{"compound": "a-SbSeS (atomic ratio Sb:Se:S = 28:17:55)", "method": "ML-r2SCAN with HSE06's shift", "remark": "a learned potential made the glass; this method failed a lab check", "predicted Tauc-plot optical bandgap [eV]": 1.53}
{"compound": "a-B₁₆.₈Al₁₂.₄La₁₀.₈O₆₀", "method": "ML-r2SCAN with HSE06's shift", "remark": "a learned potential made the glass; this method failed a lab check", "predicted Tauc-plot optical bandgap [eV]": 6.43}
{"compound": "amorphous Mg49Te30Se21", "method": "ML-r2SCAN with HSE06's shift", "remark": "a learned potential made the glass; this method failed a lab check", "predicted Tauc-plot optical bandgap [eV]": 2.47}
{"compound": "a-Al–Ti–Si–Y–O (16.7 at.% Al, 12.7 at.% Ti, 5.5 at.% Si, 1.5 at.% Y and 63.6 at.% O)", "method": "ML-r2SCAN with HSE06's shift", "remark": "a learned potential made the glass; this method failed a lab check", "predicted Tauc-plot optical bandgap [eV]": 4.36}